Approximate values from a learned model for possibly hypothetical materials (not first-principles results).

Calculations on W(110) on SrMoO3(110) (cubic perovskite structure) with ML-r2SCAN+rVV10 (remark: this method failed a lab check) yield a separation work of 2.89 J/m².
With ML-r2SCAN+rVV10, we obtain for Ni(001) on Ti-ended 312 MAX-type Ti₃SiC₂(0001) (remark: this method failed a lab check) a separation work of 5.47 J/m².